According to ML-r²SCAN+rVV10, Gd2YScTaO8 [I-4] has a hole effective mass m_h* of 5.8 m_e.

At the ML-r²SCAN+rVV10 level, PbNpO8Te2 [P-1] shows a hole effective mass m_h* of 10.1 m_e.

According to ML-r²SCAN+rVV10, ZnHgSe2 [Cm] has a hole effective mass m_h* of 0.53 m_e.

At the ML-r²SCAN+rVV10 level, InRbCl2F2 [I213] shows a hole effective mass m_h* of 6.5 m_e.

According to ML-DFT (r2SCAN), Re2La2O7 [Fd-3m] has a hole effective mass m_h* of 2.40 m_e.

At the ML-r²SCAN+U level, Al6Ca3As6N20O10 [C2/m] shows a hole effective mass m_h* of 3.3 m_e.

According to ML-r²SCAN+rVV10, In2TeS5 [P1] has a hole effective mass m_h* of 2.44 m_e.

According to ML-HSE06 with spin-orbit coupling where it matters, averaged at 300 K, over all directions, MgAg2GeTe4 [R-3] (carriers: holes) has an average hole effective mass (HSE06) of 0.56 m_e.

According to ML-DFT (r2SCAN), LiNO2 [P3121] has a hole effective mass m_h* of 7.9 m_e.

At the ML-r²SCAN+rVV10 level, C8H6CuBi3 [P21/c] shows a hole effective mass m_h* of 0.97 m_e.

At the ML-r²SCAN+rVV10 level, Pb4SeBr6 [Cm] shows a hole effective mass m_h* of 1.60 m_e.

At the ML-DFT (r2SCAN) level, GaAlLu2N4 [I-42d] shows a hole effective mass m_h* of 1.26 m_e.

At the ML-DFT (r2SCAN) level, Ba20V11IrN48 [Pm] shows a hole effective mass m_h* of 8.5 m_e.

At the ML-r²SCAN+rVV10 level, H8C5NO4 [C2/c] shows a hole effective mass m_h* of 8.4 m_e.

At the ML-DFT (r2SCAN) level, C10H10OS [P-1] shows a hole effective mass m_h* of 6.7 m_e.

According to ML-r²SCAN+rVV10, Nb6Ba4AsBr2Cl19 [P63/mmc] has a hole effective mass m_h* of 4.9 m_e.

According to ML-DFT (r2SCAN), Ag6Y3Gd3As2Se12S3 [Cmm2] has a hole effective mass m_h* of 0.56 m_e.

According to ML-r²SCAN+rVV10, C4H4CuN4O6 [Pmna] has a hole effective mass m_h* of 12.9 m_e.

According to ML-DFT (r2SCAN), Ga6MoO12 [R-3] has a hole effective mass m_h* of 3.7 m_e.

At the ML-r²SCAN+U level, Pb2ZnMn5KO12 [P31m] shows a hole effective mass m_h* of 3.5 m_e.

According to ML-r²SCAN+U, Mo3Ni2O11 [P-1] has a hole effective mass m_h* of 7.6 m_e.

According to ML-r²SCAN+rVV10, TlCu2FCl2 [P21/m] has a hole effective mass m_h* of 7.8 m_e.

According to ML-DFT (r2SCAN), Cu6Lu12O25 [C2] has a hole effective mass m_h* of 6.6 m_e.

According to ML-r²SCAN+rVV10, C5H4O3 [P212121] has a hole effective mass m_h* of 8.3 m_e.

According to an ML model of a calculation of effective masses (r²SCAN on HSE06's structure, without spin-orbit coupling), CuC6N4H6 [P21/c] has a direction-averaged hole mass of 9.4 m_e.

According to ML-r²SCAN+U, ZnFeVTa2O8F2 [P-1] has a hole effective mass m_h* of 29.7 m_e.

According to ML-r²SCAN+rVV10, Fr2ReIBr5 [I4mm] has a hole effective mass m_h* of 2.28 m_e.

According to ML-r²SCAN+rVV10, UN3Cl3 [P-1] has a hole effective mass m_h* of 24.1 m_e.

According to ML-DFT (r2SCAN), AlAg2LuO4 [P-3m1] has a hole effective mass m_h* of 1.99 m_e.

At the ML-r²SCAN+rVV10 level, SnMg3Cs2P4 [P2221] shows a hole effective mass m_h* of 1.02 m_e.

According to ML-DFT (r2SCAN), K2NHSO3 [Pccn] has a hole effective mass m_h* of 13.1 m_e.

According to ML-r²SCAN+rVV10, Ba5Sn2P6 [Pbam] has a hole effective mass m_h* of 0.68 m_e.